Q: What does an ML model of a dielectric-dependent hybrid+SOC give for the LaGaO3/PbZr0.25Ge0.75O3 interface, coherently strained to (001)-oriented CaHfO3 (remark: this method failed a lab check)?
A: The VBO (LaGaO3 − PbZr0.25Ge0.75O3) is -0.86 eV.

Q: What does an ML model of a dielectric-dependent hybrid+SOC give for β-Al0.25In0.25Ga1.5O3/β-Al1.25Ga0.75O3 on β-Ga2O3(010) (remark: this method failed a lab check)?
A: The VBO (β-Al0.25In0.25Ga1.5O3 − β-Al1.25Ga0.75O3) is 0.07 eV.

Q: What does an ML model of a dielectric-dependent hybrid+SOC give for the SrZrO3/La0.5Bi0.5Sc0.5In0.5O3 interface, coherently strained to (001)-oriented Y0.5Bi0.5LuO3 (remark: this method failed a lab check)?
A: The VBO (SrZrO3 − La0.5Bi0.5Sc0.5In0.5O3) is -1.08 eV.

Q: What does an ML model of a dielectric-dependent hybrid+SOC give for the CaSnO3/NaTa0.5Nb0.5O3 interface, coherently strained to (001)-oriented SrTiO3 (remark: this method failed a lab check)?
A: The VBO (CaSnO3 − NaTa0.5Nb0.5O3) is -0.55 eV.

Task: estimate the ML model of a dielectric-dependent hybrid+SOC result for the PbZrO3/LaAl0.5Y0.5O3 interface, coherently strained to (001)-oriented Sr0.5Pb0.5Zr0.5Hf0.5O3 (remark: this method failed a lab check).
Answer: VBO (PbZrO3 − LaAl0.5Y0.5O3) 0.78 eV

Q: What does an ML model of a dielectric-dependent hybrid+SOC give for the β-Al1.5In0.5O3/β-AlGaO3 interface, coherently strained to (−201)-oriented β-AlGaO3 (remark: this method failed a lab check)?
A: The VBO (β-Al1.5In0.5O3 − β-AlGaO3) is 0.24 eV.

Task: estimate the ML model of a dielectric-dependent hybrid+SOC result for the Ba0.5Ca0.5Hf0.25Sn0.75O3/YSc0.5In0.5O3 interface, coherently strained to (001)-oriented LaScO3 (remark: this method failed a lab check).
Answer: VBO (Ba0.5Ca0.5Hf0.25Sn0.75O3 − YSc0.5In0.5O3) -0.70 eV

Task: estimate the ML model of a dielectric-dependent hybrid+SOC result for the PbSnO3/K0.5Ag0.5Ta0.5Nb0.5O3 interface, coherently strained to (001)-oriented KNbO3 (remark: this method failed a lab check).
Answer: VBO (PbSnO3 − K0.5Ag0.5Ta0.5Nb0.5O3) 0.23 eV

Q: What does an ML model of a dielectric-dependent hybrid+SOC give for the β-Al0.5In0.25Ga1.25O3/β-Al1.5In0.25Ga0.25O3 interface, coherently strained to (010)-oriented β-Ga2O3 (remark: this method failed a lab check)?
A: The VBO (β-Al0.5In0.25Ga1.25O3 − β-Al1.5In0.25Ga0.25O3) is 0.29 eV.

Task: estimate the ML model of a dielectric-dependent hybrid+SOC result for the BaTiO3/K0.5Ag0.5Ta0.5Nb0.5O3 interface, coherently strained to (001)-oriented LSAT (remark: this method failed a lab check).
Answer: VBO (BaTiO3 − K0.5Ag0.5Ta0.5Nb0.5O3) -0.12 eV

Q: What does an ML model of a dielectric-dependent hybrid+SOC give for the β-AlIn0.5Ga0.5O3/β-Al0.75Ga1.25O3 interface, coherently strained to (010)-oriented β-Ga2O3 (remark: this method failed a lab check)?
A: The VBO (β-AlIn0.5Ga0.5O3 − β-Al0.75Ga1.25O3) is -0.07 eV.

Q: What does an ML model of a dielectric-dependent hybrid+SOC give for the β-Al0.75In0.5Ga0.75O3/β-In0.5Ga1.5O3 interface, coherently strained to (−201)-oriented β-Al1.25In0.25Ga0.5O3 (remark: this method failed a lab check)?
A: The VBO (β-Al0.75In0.5Ga0.75O3 − β-In0.5Ga1.5O3) is -0.05 eV.

Q: What does an ML model of a dielectric-dependent hybrid+SOC give for SrSn0.5Ti0.5O3/PbZr0.25Ti0.75O3 on LaScO3(001) (remark: this method failed a lab check)?
A: The VBO (SrSn0.5Ti0.5O3 − PbZr0.25Ti0.75O3) is -1.22 eV.

Q: What does an ML model of a dielectric-dependent hybrid+SOC give for the β-Al0.5Ga1.5O3/β-Al1.25In0.25Ga0.5O3 interface, coherently strained to (010)-oriented β-Al0.75Ga1.25O3 (remark: this method failed a lab check)?
A: The VBO (β-Al0.5Ga1.5O3 − β-Al1.25In0.25Ga0.5O3) is 0.21 eV.

Task: estimate the ML model of a dielectric-dependent hybrid+SOC result for the Na0.5Ag0.5NbO3/KTaO3 interface, coherently strained to (001)-oriented KTa0.75Nb0.25O3 (remark: this method failed a lab check).
Answer: VBO (Na0.5Ag0.5NbO3 − KTaO3) 0.68 eV

Q: What does an ML model of a dielectric-dependent hybrid+SOC give for the β-In0.25Ga1.75O3/β-Al0.25In0.25Ga1.5O3 interface, coherently strained to (−201)-oriented β-Al0.25Ga1.75O3 (remark: this method failed a lab check)?
A: The VBO (β-In0.25Ga1.75O3 − β-Al0.25In0.25Ga1.5O3) is 0.01 eV.

Task: estimate the ML model of a dielectric-dependent hybrid+SOC result for the LaAlO3/NaSbO3 interface, coherently strained to (001)-oriented BaTiO3 (remark: this method failed a lab check).
Answer: VBO (LaAlO3 − NaSbO3) 0.63 eV

Task: estimate the ML model of a dielectric-dependent hybrid+SOC result for the β-Al0.75Ga1.25O3/β-Al0.5In0.25Ga1.25O3 interface, coherently strained to (001)-oriented β-AlIn0.25Ga0.75O3 (remark: this method failed a lab check).
Answer: VBO (β-Al0.75Ga1.25O3 − β-Al0.5In0.25Ga1.25O3) -0.12 eV

Q: What does an ML model of a dielectric-dependent hybrid+SOC give for the SrZr0.25Hf0.75O3/Ba0.5Ca0.5Sn0.75Ti0.25O3 interface, coherently strained to (001)-oriented BaTiO3 (remark: this method failed a lab check)?
A: The VBO (SrZr0.25Hf0.75O3 − Ba0.5Ca0.5Sn0.75Ti0.25O3) is 0.04 eV.

Q: What does an ML model of a dielectric-dependent hybrid+SOC give for the SrHf0.5Ti0.5O3/SrSnO3 interface, coherently strained to (001)-oriented YScO3 (remark: this method failed a lab check)?
A: The VBO (SrHf0.5Ti0.5O3 − SrSnO3) is 0.55 eV.

Q: What does an ML model of a dielectric-dependent hybrid+SOC give for the PbHf0.25Sn0.75O3/LaScO3 interface, coherently strained to (001)-oriented PbZrO3 (remark: this method failed a lab check)?
A: The VBO (PbHf0.25Sn0.75O3 − LaScO3) is 0.56 eV.

Task: estimate the ML model of a dielectric-dependent hybrid+SOC result for Ba0.5Pb0.5SnO3/Ba0.5Pb0.5ZrO3 on LaScO3(001) (remark: this method failed a lab check).
Answer: VBO (Ba0.5Pb0.5SnO3 − Ba0.5Pb0.5ZrO3) -0.63 eV

Task: estimate the ML model of a dielectric-dependent hybrid+SOC result for the NaTaO3/YScO3 interface, coherently strained to (001)-oriented NaNbO3 (remark: this method failed a lab check).
Answer: VBO (NaTaO3 − YScO3) -0.36 eV

Q: What does an ML model of a dielectric-dependent hybrid+SOC give for LaScO3/La0.5Bi0.5ScO3 on KTaO3(001) (remark: this method failed a lab check)?
A: The VBO (LaScO3 − La0.5Bi0.5ScO3) is -0.87 eV.

Q: What does an ML model of a dielectric-dependent hybrid+SOC give for β-Al0.25In0.25Ga1.5O3/β-Al0.75In0.5Ga0.75O3 on β-Al0.25Ga1.75O3(−201) (remark: this method failed a lab check)?
A: The VBO (β-Al0.25In0.25Ga1.5O3 − β-Al0.75In0.5Ga0.75O3) is -0.18 eV.

Task: estimate the ML model of a dielectric-dependent hybrid+SOC result for the K0.5Na0.5NbO3/NaSbO3 interface, coherently strained to (001)-oriented KTa0.25Sb0.75O3 (remark: this method failed a lab check).
Answer: VBO (K0.5Na0.5NbO3 − NaSbO3) 0.67 eV

Q: What does an ML model of a dielectric-dependent hybrid+SOC give for the PbTiO3/BiIn0.5Y0.5O3 interface, coherently strained to (001)-oriented PrScO3 (remark: this method failed a lab check)?
A: The VBO (PbTiO3 − BiIn0.5Y0.5O3) is 0.16 eV.

Task: estimate the ML model of a dielectric-dependent hybrid+SOC result for PbTiO3/KTa0.25Nb0.75O3 on PbHf0.25Ti0.75O3(001) (remark: this method failed a lab check).
Answer: VBO (PbTiO3 − KTa0.25Nb0.75O3) 1.04 eV

Task: estimate the ML model of a dielectric-dependent hybrid+SOC result for the CaZr0.5Hf0.5O3/YLuO3 interface, coherently strained to (001)-oriented LaSc0.75In0.25O3 (remark: this method failed a lab check).
Answer: VBO (CaZr0.5Hf0.5O3 − YLuO3) -0.91 eV

Task: estimate the ML model of a dielectric-dependent hybrid+SOC result for β-Ga2O3/β-Al1.5Ga0.5O3 on β-Ga2O3(010) (remark: this method failed a lab check).
Answer: VBO (β-Ga2O3 − β-Al1.5Ga0.5O3) 0.13 eV

Q: What does an ML model of a dielectric-dependent hybrid+SOC give for β-Al1.5Ga0.5O3/β-In0.25Ga1.75O3 on β-Ga2O3(001) (remark: this method failed a lab check)?
A: The VBO (β-Al1.5Ga0.5O3 − β-In0.25Ga1.75O3) is -0.28 eV.